ML-DFT-PBEsol predicts that AgCa2Si2 in P4/mbm has a states at Fermi level of 0.448 per eV per atom.

ML-r²SCAN with HSE06 band edges gives a tellurium-on-antimony substitution in stibiocolumbite (NbSbO4) (optimal growth conditions for forming the defect) (remark: further charges may be stable) a formation energy with Fermi level at valence band top (charge -1) of 3.90 eV.